Surrogate-model predictions

formula	functional	remark	work of separation [J/m²]
Pm-3m FeNi3(110) on R-3c TeO3(0001)	ML-predicted r2SCAN+rVV10	this method failed a lab check: work of separation	4.4
film of BaPd(010) on CuAu(101)	ML-predicted r2SCAN+rVV10	-	1.7
film of beryllium fluoride (101̄1) on aluminum carbide (0001)	ML-predicted r2SCAN+rVV10	-	0.6
film of ruthenium(0001) on cesium oxide (0001)	ML-predicted r2SCAN+rVV10	this method failed a lab check: work of separation	0.7
film of potassium bromide (100) on calcium fluoride (111)	ML-predicted r2SCAN+rVV10	-	0.2
film of NdMg₂(110) on titanium disulfide (0001)	ML-predicted r2SCAN+rVV10	this method failed a lab check: work of separation	2.1
Pm-3n V3Sn(100) on P4/mmm MnPd(001)	ML-predicted r2SCAN+rVV10	-	3.8
Pnma LaInO3(001) on I4/mcm KInTe2(110)	ML-predicted r2SCAN+rVV10	-	1.1
film of niobium gallium carbide (0001) on silver(111)	ML-predicted r2SCAN+rVV10	-	3
film of tungsten monoboride (001) on dihafnium silicide (101)	ML-predicted r2SCAN+rVV10	-	4.1
film of copper(110) on magnesium selenide (100)	ML-predicted r2SCAN+rVV10	this method failed a lab check: work of separation	1.1
Pm-3m ThRh3(111) on I4/mcm Nb5Si3(101)	ML-predicted r2SCAN+rVV10	-	4.1